Predictions of a model fitted to DFT for materials that may not exist (not first-principles results):

crystal; theory; remark; predicted electronic gap not counting tail states [eV]
non-crystalline Sb8Ga6Se72Te14; ML-HSE06; a learned potential made the glass; 1.54